Estimates, from a fitted model

For each compound: ML-estimated a-axis lattice constant [Å]; ML-estimated volume per atom [Å³]; ML-estimated formation enthalpy [eV/atom]; ML-estimated Debye temperature [K]; ML-estimated total thermal conductivity [W/(m K)]
Hg2C (space group Fm-3m, no. 225), 5.58 18.38 0.80 138 12.4
ErZnP0.9As0.1O (space group R-3m), 3.87 16.47 -2.10 361 3.27
Ce2Re6Se11 (space group R-3c), 9.3 21.9 -0.79 208 1.93
Co3SbN (space group P4/mmm, no. 123), 3.90 11.79 -0.10 330 11.0
NdH3(PbS2)3 (space group R3m, no. 160), 9.2 21.1 -0.70 184 0.60
Ce3Ge4Co29B10 (space group P4/nmm, no. 129), 9.9 10.88 -0.35 450 5.8
Na2SiHgTe4 (space group I-42m, no. 121), 8.1 30.1 -0.53 138 0.53
Dy6NiGe2O14 (space group P63), 8.6 12.59 -3.19 427 1.82
AuHI (space group P4/nmm, no. 129), 5.18 24.5 0.02 108 1.53
In2Mn0.01Zn0.99S4 (space group I-42m, no. 121), 5.45 22.9 -0.80 254 3.89
LiCdAs (space group P4/nmm, no. 129), 5.94 20.2 -0.55 299 4.21
CrWO3 (space group R-3, no. 148), 5.19 10.33 -2.07 490 10.4
Ba3Ta2Mn0.78Ni0.22O9 (space group P-3m1, no. 164), 5.70 13.89 -3.16 388 2.34
TeSAu (space group P-62m, no. 189), 6.16 23.5 -0.05 170 1.39
Nd3Zn22 (space group I41/amd, no. 141), 8.3 16.75 -0.29 359 25.7
La1.5Nd0.5Pb2O7 (space group Fd-3m, no. 227), 11.2 14.72 -2.31 362 1.61
FeCo2As (space group Fm-3m, no. 225), 6.24 11.78 -0.16 354 15.5
Nd2Pd0.87Si2.13 (space group P4/mbm, no. 127), 8.1 21.7 -0.94 325 5.5
SrLiP (space group P63/mmc, no. 194), 4.44 22.1 -1.12 387 3.53
Nb4FeSe8 (space group P63/mmc), 6.19 20.1 -0.94 258 2.17
EuMnSbS (space group P4/nmm, no. 129), 4.28 25.2 -1.25 213 2.07
Al9ZrCe2Ge2 (space group P4/nmm, no. 129), 5.75 19.14 -0.52 395 8.2
Te5Ir (space group I4/mcm, no. 140), 8.7 28.4 -0.15 175 5.7
Fe1.012Si1.9Ag0.1 (space group P4/mmm, no. 123), 4.53 12.77 -0.29 641 13.2
Dy3Mn3Ga2Ge (space group P-62m, no. 189), 7.0 20.2 -0.56 299 2.26
Gd0.9Nb0.1Ga2 (space group P63/mmc, no. 194), 5.49 20.6 -0.64 295 10.9
Eu5Ge6Pd6 (space group Im-3m, no. 229), 7.2 21.1 -0.87 215 8.3
Pr(GeW)2 (space group I4/mmm, no. 139), 4.52 18.67 -0.37 284 10.6
Cr3As2 (space group R-3m, no. 166), 6.30 14.59 -0.28 358 3.25
Tm3TlC (space group Pm-3m), 4.67 21.9 -0.66 293 2.41
YbPtGe3 (space group I4mm, no. 107), 4.38 19.24 -0.64 240 16.6
Yb2Co10Ru3 (space group P4/mbm, no. 127), 6.24 13.28 -0.10 338 17.0